Estimates for ideal, clean interfaces

Within ML-estimated r²SCAN+rVV10, I41md NbAs(103) on C2/m CoGe(001) is found to have a work of separation of 2.74 J/m². a B2 YAg(111)/tetragonal ZrS(001) junction was studied in ML-estimated r²SCAN+rVV10, where its work of separation equals 1.23 J/m². a CsCl-type NdZn(110)/hexagonal PbI2(0001) [4H polytype] junction was studied in ML-estimated r²SCAN+rVV10 (remark: this method failed a lab check: work of separation), where its work of separation equals 0.8 J/m². a fcc Al(111)/cubic CuI(111)A junction was studied in ML-estimated r²SCAN+rVV10 (remark: this method failed a lab check: work of separation), where its work of separation equals 0.81 J/m². a hexagonal Ti(0001)/rhombohedral RbDyO2(0001) junction was studied in ML-estimated r²SCAN+rVV10 (remark: this method failed a lab check: work of separation), where its work of separation equals 0.43 J/m². Within ML-estimated r²SCAN+rVV10, a hexagonal NiSb(10-10)/orthorhombic ZnSiN2(120) junction (remark: this method failed a lab check: work of separation) is found to have a work of separation of 1.28 J/m². Within ML-estimated r²SCAN+rVV10, a monoclinic TiS3(10-1)/tetragonal LaCuOSe(101) junction is found to have a work of separation of 0.8 J/m². a cubic GeTe(100)/orthorhombic OsP2(101) junction was studied in ML-estimated r²SCAN+rVV10, where its work of separation equals 1.73 J/m². a brownmillerite Ba2In2O5(100)/rhombohedral RbTbS2(10-14) junction was studied in ML-estimated r²SCAN+rVV10, where its work of separation equals 1.3 J/m². a hexagonal Cr2AlC(0001)/SiO2(001) (P41212) junction was studied in ML-estimated r²SCAN+rVV10 (remark: this method failed a lab check: work of separation), where its work of separation equals 2.51 J/m². Within ML-estimated r²SCAN+rVV10, a cubic K2SnCl6(110)/cubic Ge(110) junction is found to have a work of separation of 0.67 J/m². a hexagonal WS2(0001)/cubic Li2Se(111) junction was studied in ML-estimated r²SCAN+rVV10, where its work of separation equals 0.27 J/m². a rhombohedral AlF3(0001)/rhombohedral MgPdF6(0001) junction was studied in ML-estimated r²SCAN+rVV10, where its work of separation equals 1.12 J/m². a tetragonal Cu2CdSiTe4(103)/rhombohedral NaRhO2(0001) junction was studied in ML-estimated r²SCAN+rVV10, where its work of separation equals 0.76 J/m². a cubic YP(100)/orthorhombic LaRh(010) junction was studied in ML-estimated r²SCAN+rVV10, where its work of separation equals 1.47 J/m². Within ML-estimated r²SCAN+rVV10, a tetragonal MoO2(101)/columbite MgNb2O6(100) junction (remark: this method failed a lab check: work of separation) is found to have a work of separation of 1.5 J/m². a trigonal MgBr2(0001)/rock-salt NaI(100) junction was studied in ML-estimated r²SCAN+rVV10, where its work of separation equals 0.17 J/m². a tetragonal MnIr(112)/trigonal Pr2O2Se(0001) junction was studied in ML-estimated r²SCAN+rVV10 (remark: this method failed a lab check: work of separation), where its work of separation equals 1.72 J/m². a cubic Fe(100)/tetragonal Bi2O2Se(103) junction was studied in ML-estimated r²SCAN+rVV10 (remark: this method failed a lab check: work of separation), where its work of separation equals 1.95 J/m². a tetragonal FePt(100)/hexagonal MoN(10-11) junction was studied in ML-estimated r²SCAN+rVV10, where its work of separation equals 3.43 J/m². Within ML-estimated r²SCAN+rVV10, a tetragonal Hf3Si2(111)/trigonal La2O2S(01-11) junction (remark: this method failed a lab check: work of separation) is found to have a work of separation of 1.63 J/m². Within ML-estimated r²SCAN+rVV10, a hexagonal Co(0001)/rock-salt InTe(111) junction is found to have a work of separation of 1.71 J/m². a L12 NbRh3(110)/tetragonal Zr5Te4(100) junction was studied in ML-estimated r²SCAN+rVV10, where its work of separation equals 2.49 J/m². a cubic LaN(100)/cubic Rb2S(110) junction was studied in ML-estimated r²SCAN+rVV10, where its work of separation equals 0.45 J/m².